Estimates, from a fitted model

Each compound, then its ML-estimated band gap [electron volts]
Zr0.73Ti0.27SnSe3 (zirconium titanium tin selenide) (Pnma), 0.8
Cd(HS)2, 3.6
SrTa4S11 (strontium tantalum sulfide), 1.1
Ba2NdAg5S6, 1.9
Al0.16In0.84P (aluminum indium phosphide), 1.8
Ti(BrO3)4, 3.7
BaWS4 (barium tungsten sulfide) (I41/a), 2.4
KNa3S2O6, 5.9
SrTi4Pb3O12 (Im-3), 3.2
Gd4BrCl2.98F0.02O4, 5.7
Te0.85S0.15 (P3121), 0.61
Cs2KTmCl6 (cesium potassium thulium chloride), 6.9
Pb2Sn4O9F2, 3.4
Cu2Pb0.36Ge0.64S3, 1.4
Lu0.45Er0.55VO4 (lutetium erbium vanadium oxide) (I41/amd), 3.7
Nd3AgSiS3.5O3.5, 3.0
In0.8Ga0.31As0.2P0.69, 1.3
Na2ZrTe3 (sodium zirconium telluride), 1.2
PrHWO5, 3.7
CsYGeS4, 3.3
Na2MgFeSn2S7, 1.7
Ba1.92Eu0.08C5N8, 3.1
RbSrN (rubidium strontium nitride), 1.0
Ag2BeSnTe4, 0.9
CsSn0.6Ge0.4Br3, 1.9
Ba8Zr4Te15 (barium zirconium telluride), 0.53
KLuGeSe4, 2.2
Co0.7Pd0.3Cr2Se4 (cobalt palladium chromium selenide), 0.56
RbC3S3N7, 3.4
NaSrSbS3, 2.2
RhEr3S6 (P21/m), 1.5
Ti0.4Mn0.6TlS2 (titanium manganese thallium sulfide), 1.6